Surrogate-model predictions

Q: What does estimated r2SCAN+rVV10 give for Sb(0001) with a Ni₂In₃(011̄1) overlayer?
A: The W_sep is 0.87 J m-2.